Surrogate-model predictions for known or invented materials.

tetragonal BaPtGaO in P4/nmm | ML-PBEsol | estimated electronic band gap: 0.0 eV